Crystal; Symmetry; Functional; Direct-transition absorption coefficient α(589 nm) [per μm]
Rb2Li2HfTe4; C2/c, monoclinic; ML-r2SCAN+rVV10 shifted to the HSE06 gap; 1